{"compound": "(010)-oriented Sr₃CaTa₂O₉ surface", "space_group": "P2₁/c", "system": "from the bulk band edges", "method": "ML-r2SCAN", "E_vac − E_VBM [eV]": 6.45}
{"compound": "TiTa(PO4)3", "space_group": "R-3", "system": "(0001) surface, from the bulk band edges", "method": "ML-HSE06", "E_vac − E_VBM [eV]": 10.24}
{"compound": "RaSiO3", "space_group": "R-3m", "system": "(10-11) surface, from the bulk band edges", "method": "ML-r2SCAN", "E_vac − E_VBM [eV]": 4.52}
{"compound": "NbO₂F (niobium dioxyfluoride)", "space_group": "C2/c", "system": "(010) face, from the bulk band edges", "method": "ML-r2SCAN", "E_vac − E_VBM [eV]": 8.81}
{"compound": "In₂Si₂O₇ (indium disilicate)", "space_group": "C2/c", "system": "(001) face, from the bulk band edges", "method": "ML-HSE06", "E_vac − E_VBM [eV]": 8.72}
{"compound": "La₂NiMnO₆ (lanthanum nickel manganite)", "space_group": "R-3", "system": "(11-20) face, from the bulk band edges", "method": "ML-r²SCAN+U", "E_vac − E_VBM [eV]": 6.03}
{"compound": "(10-10)-oriented SiN₂O₇ surface", "space_group": "P6₃/m", "system": "from the bulk band edges", "method": "ML-r2SCAN", "E_vac − E_VBM [eV]": 9.40}
{"compound": "(110)-oriented Li₄Al₂₀O₃₁ surface", "space_group": "P1", "system": "from the bulk band edges", "method": "ML-r2SCAN", "E_vac − E_VBM [eV]": 4.92}
{"compound": "(201)-oriented Ba₄Sb₂O₉ surface", "space_group": "C2/c", "system": "from the bulk band edges", "method": "ML-r2SCAN", "E_vac − E_VBM [eV]": 4.46}
{"compound": "(10-10)-oriented Ba₇SrLi₄Re₄As₁₆ surface", "space_group": "P31m", "system": "from the bulk band edges", "method": "ML-r2SCAN", "E_vac − E_VBM [eV]": 3.45}
{"compound": "(10-10)-oriented K₆FeSe₄ surface", "space_group": "P6₃mc", "system": "from the bulk band edges", "method": "ML-HSE06", "E_vac − E_VBM [eV]": 2.75}
{"compound": "Cd4SO3", "space_group": "P-1", "system": "(021) surface, from the bulk band edges", "method": "ML-r2SCAN", "E_vac − E_VBM [eV]": 5.79}
{"compound": "(112)-oriented Ba₅As₂O₂ surface", "space_group": "Ima2", "system": "from the bulk band edges", "method": "ML-HSE06", "E_vac − E_VBM [eV]": 2.18}
{"compound": "SrMgTiO4", "space_group": "C2/m", "system": "(11-1) surface, from the bulk band edges", "method": "ML-HSE06", "E_vac − E_VBM [eV]": 5.93}
{"compound": "Ca2ZrF8", "space_group": "P-421c", "system": "(101) surface, from the bulk band edges", "method": "ML-HSE06", "E_vac − E_VBM [eV]": 10.37}
{"compound": "Ag3VSe4", "space_group": "P-43m", "system": "(100) surface, from the bulk band edges", "method": "ML-HSE06", "E_vac − E_VBM [eV]": 4.76}
{"compound": "(110)-oriented Al₂Ag₂SnHg₄B₂S₁₂ surface", "space_group": "P2", "system": "from the bulk band edges", "method": "ML-r2SCAN", "E_vac − E_VBM [eV]": 5.82}
{"compound": "Mg₂As₂O₇ (magnesium pyroarsenate)", "space_group": "P-3", "system": "(0001) face, from the bulk band edges", "method": "ML-r2SCAN", "E_vac − E_VBM [eV]": 8.24}
{"compound": "(10-1)-oriented BiTeSe surface", "space_group": "P2/m", "system": "from the bulk band edges", "method": "ML-HSE06", "E_vac − E_VBM [eV]": 5.12}
{"compound": "ZnBeSe2", "space_group": "P3m1", "system": "(0001) surface, from the bulk band edges", "method": "ML-r²SCAN+rVV10", "E_vac − E_VBM [eV]": 5.79}
{"compound": "Ge4Se3S", "space_group": "Pmn21", "system": "(120) surface, from the bulk band edges", "method": "ML-HSE06", "E_vac − E_VBM [eV]": 4.88}
{"compound": "SrSiF6", "space_group": "R-3", "system": "(01-12) surface, from the bulk band edges", "method": "ML-HSE06", "E_vac − E_VBM [eV]": 10.86}
{"compound": "GeSe2", "space_group": "P21/c", "system": "(011) surface, from the bulk band edges", "method": "ML-HSE06", "E_vac − E_VBM [eV]": 6.34}
{"compound": "(100)-oriented CaB₂S₄ surface", "space_group": "Cccm", "system": "from the bulk band edges", "method": "ML-r2SCAN", "E_vac − E_VBM [eV]": 6.15}